Estimated by a model fitted to DFT

At the surrogate r²SCAN+rVV10 level, F-43m AlP(110) on C2/m MgV2O6(001) shows a W_sep of 0.93 J m⁻².